A fitted model's guesses for known or invented materials (not calculations)

Task: estimate the ML-r2SCAN+rVV10 result for CsAgYBr5 in C2/c.
Answer: mean electron effective mass 0.73 m_e

Q: What does ML-DFT (r2SCAN) give for monoclinic C8H6MoO3 in P21/c?
A: The electronic permittivity by r2SCAN is 3.43.

Q: What does ML-DFT (r2SCAN) give for tetragonal TiTaMnRu in P4mm?
A: The shear modulus is 123 GPa.

Task: estimate the ML-r2SCAN with HSE06's shift result for glassy Hf-Si-Al-Mg-O (cation ratio Hf:Si:Al:Mg = 45:41:7:7) (remark: a learned potential made the glass; this method failed a lab check).
Answer: estimated Tauc gap 5.97 eV

Q: What does ML-BEEF-vdW, on RPBE's structures give for tetragonal Pd5TlGe(001) in P4/mmm?
A: The adsorption energy of O by BEEF-vdW is 1.41 eV.

Q: What does an ML model of the study of a defect (r2SCAN, against HSE06's band edges) give for interstitial H (H_i) in monoclinic Be2Sn2AsP3 in C2 (remark: further charges may be stable)?
A: The defect's formation energy in mid-gap, under the growth that favours it is 1.79 eV.

Q: What does ML-r2SCAN+rVV10 give for monoclinic CsSb2O4Cl(021) in C2/m (from the bulk band edges)?
A: The ionization energy is 5.73 eV.

Task: estimate the ML-r2SCAN+rVV10 result for CuZn(110) on a niobium monoxide-type NbO(110) substrate (remark: this method failed a lab check).
Answer: work of separation 2.56 J/m²

Task: estimate the ML model of the study of adsorption in HSE06+D4 (starting from r2SCAN's structures) result for orthorhombic Sc6Ni(110) in Cmcm.
Answer: adsorption energy of OH by HSE06+D4 -2.92 eV

Q: What does ML-DD-RSH-CAM give for trigonal LiSrGaF6 in P-3?
A: The estimated band gap is 11.26 eV.

Task: estimate the ML-r2SCAN+rVV10 result for YAg2ScSe4 in P2/m (remark: without LO-TO splitting).
Answer: highest zone-center phonon frequency 239 cm-1

Task: estimate the ML-hybrid DFT (HSE06) result for Te vacancy in CsCaSc2BTe4S2 in R-3m (remark: further charges may be stable).
Answer: transition level above valence band (0/-1) 1.43 eV

Task: estimate the ML-r2SCANh result for tetragonal HgBe3Te4 in I-42m (remark: without LO-TO splitting).
Answer: highest zone-center phonon frequency 497 cm-1

Q: What does ML-DFT (r2SCAN) give for monoclinic Mg24Zn7ScO32 in Cm?
A: The estimated band gap is 0.00 eV.

Q: What does ML-r2SCAN+rVV10 give for Al/Cd site exchange in rhombohedral CdAl4Sb4Te in R3m (charge: 0)?
A: The energy to exchange two nearby atoms is 0.16 eV.

Task: estimate the ML-DFT (r2SCAN) result for glassy Si24.1Zr16.8O13.6N45.5 (remark: a learned potential made the glass).
Answer: static dielectric constant 16.0

Task: estimate the ML-r2SCAN and r2SCAN+rVV10 result for Ca10(AsO4)6(O2) in P1.
Answer: static dielectric constant 10.2

Q: What does ML-r2SCAN+rVV10 with HSE06 band edges give for a tetragonal YSi2(001) contact on CuInSe2(110) (remark: this method failed a lab check)?
A: The electron barrier is -0.07 eV.

Q: What does ML-r2SCAN+rVV10 give for amorphous As82Al14In4 oxide (remark: a learned potential made the glass)?
A: The formation energy is -1.71 eV/atom.

Q: What does ML-hybrid DFT (HSE06) give for triclinic Cs8Zr4Ti6Sn6O35Te in P1?
A: The estimated band gap is 3.45 eV.

Task: estimate the ML-DFT (r2SCAN) result for triclinic NaMgB3S6(1-10) in P1.
Answer: ionization energy 5.80 eV

Q: What does ML-r2SCAN+rVV10 give for a GeS(100)/ZnIn2Se4(100) junction (remark: this method failed a lab check)?
A: The work of separation is 0.20 J/m².

Q: What does ML-DFT (r2SCAN) give for glassy P-La-Zr-O (cation ratio P:La:Zr = 39:37:24) (remark: a learned potential made the glass)?
A: The static dielectric constant is 14.9.

Q: What does ML-r2SCAN with HSE06 band edges give for Rh3Se8/AlP(110) (remark: this method failed a lab check)?
A: The electron barrier is 0.86 eV.